Estimated by a model fitted to DFT

surrogate HSE06 run on monoclinic ZrO2, nearest-neighbor pair of Nb substituting for Zr and In substituting for Zr finished: binding energy with the Fermi level at the conduction band's bottom = -0.13 eV
surrogate HSE06 run on wurtzite AlN, substitutional potassium on the aluminum sublattice paired with a lithium atom occupying an aluminum site finished: binding energy with the Fermi level at mid-gap = -0.94 eV
surrogate HSE06 run on monoclinic HfO2, nearest-neighbor pair of interstitial Be and Ba in place of one Hf atom finished: binding energy evaluated at the conduction band's bottom = 0.16 eV
estimated HSE06 run on diamond-cubic Ge (space group Fd-3m), Sr on the Ge sublattice directly beside a single H interstitial (remark: shallow levels aren't counted) finished: (+1/0) level measured from the valence band maximum = 0.21 eV